Predictions of a model fitted to DFT for real and hypothetical materials (not simulated directly).

[ML-r²SCAN] Ga2SiS5 in I222, (010) surface: surface energy γ = 0.26 J m-2
[ML-GGA-PBEsol] tetragonal TiN3 in P4/nmm, (112) surface: surface energy γ = 0.46 J m-2
[ML-r²SCAN] trigonal YGeSiH4BrF2 in P-3, (0001) surface: surface energy γ = 0.03 J m-2
[ML-r²SCAN] trigonal Sc5Ta3B4C6 in P3m1, (0001) surface: surface energy γ = 2.21 J m-2
[ML-r²SCAN] hexagonal Er5OsGe3 in P6_3/mcm, (0001) surface: surface energy γ = 1.15 J m-2
[ML-r²SCAN] monoclinic Ba2Ag2B2Pd7 in C2/c, (100) surface: surface energy γ = 0.97 J m-2
[ML-r²SCAN] monoclinic Pb4Si2TaSbO13 in C2, (110) surface: surface energy γ = 0.81 J m-2
[ML-r²SCAN] Sr3Pt4Si4 in Immm, (001) surface: surface energy γ = 1.04 J m-2